formula; theory; density [g/cm³]
a-As19Sb21Si15Se45; an ML model of a learned potential; 4.3
a-As36Sb8Se56; an ML model of a learned potential; 4.4
amorphous 42.3La2O3–20.3Y2O3–37.4SiO2 (mol%); an ML model of a learned potential; 5.3
a-Sb31S22Si11Te30Se6; an ML model of a learned potential; 4.6
amorphous 65.6SiO2–30.2SrO–4.2Ta2O5 (mol%); an ML model of a learned potential; 3.4
a-V39Se16Te45; an ML model of a learned potential; 4.8
a-Bi19Si11S70; an ML model of a learned potential; 3.1
amorphous 88SiO2–12SrO (mol%); an ML model of a learned potential; 2.5
amorphous Si50Se41Te9; an ML model of a learned potential; 3.3
a-As10Se23Te67; an ML model of a learned potential; 5.4
amorphous 89SiO2–11SrO (mol%); an ML model of a learned potential; 2.5
amorphous Sb55Sr26Mg19 oxide; an ML model of a learned potential; 4.4
a-Si23Sb23Se44S10; an ML model of a learned potential; 3.8
amorphous Sc49Si31Ta20 oxide; an ML model of a learned potential; 4.3
amorphous Sb68Y21P11 oxynitride with 32% N; an ML model of a learned potential; 5.1
amorphous Sc63Si37 oxynitride with 5% N; an ML model of a learned potential; 3.3
amorphous 70.7TeO2–19.8Ta2O5–9.6TiO2 (mol%); an ML model of a learned potential; 5.2
amorphous 70.2SiO2–23.4MgO–6.4Y2O3 (mol%); an ML model of a learned potential; 2.7
amorphous 26.5Y2O3–25Al2O3–48.5SiO2 (mol%); an ML model of a learned potential; 3.6
a-Si0.76Ti0.18Mg0.06O1.459N0.32; an ML model of a learned potential; 2.6
amorphous Al68Sb17La15 oxide; an ML model of a learned potential; 4.0
amorphous 27.1Sc2O3–49.6SiO2–23.3La2O3 (mol%); an ML model of a learned potential; 4.3
Ge31Sb5Ga64 amorphous alloy; an ML model of a learned potential; 4.9
a-Ge23Si16S39Se22; an ML model of a learned potential; 2.9